Estimates for ideal, clean interfaces

Calculations on Ir (001) deposited on Mo-terminated MoB2 (0001) (rhombohedral MoB2 type) with ML-estimated r²SCAN+rVV10 (remark: this method has passed no lab check, and failed one on pairs that react) yield a work of separation of 6.56 J/m². Calculations on P4_2/mnm CoGa3 (100) grown on P4_2/mnm MnO2 (100) with ML-estimated r²SCAN+rVV10 (remark: this method failed a lab check: work of separation) yield a work of separation of 2.04 J/m². Calculations on Fm-3m NbN (100) grown on P6_3/mmc SrAgP (10-14) with ML-estimated r²SCAN+rVV10 (remark: this method failed a lab check: work of separation) yield a work of separation of 0.98 J/m². Calculations on Pm-3m SrHg(100) on Cmc21 Sr2Nb2O7(010) with ML-estimated r²SCAN+rVV10 (remark: this method failed a lab check: work of separation) yield a work of separation of 1.55 J/m².